Learned estimates of DFT results for possibly hypothetical materials (not first-principles results)

crystal & space group & method & polaronic electron mass [mₑ] \\
\hline
Ba2Sr2Bi2O & I4/mmm & ML-r2SCAN+rVV10 and r2SCAN & 0.218 \\
LiTmO$_{2}$ & I4$_{1}$/amd & ML-r2SCAN & 0.68 \\
K$_{6}$NdEuP$_{4}$O$_{16}$ & Fdd2 & ML-r2SCAN & 7.2 \\
SrV$_{2}$O$_{6}$ & P6$_{3}$/mcm & ML-r2SCAN & 9.5 \\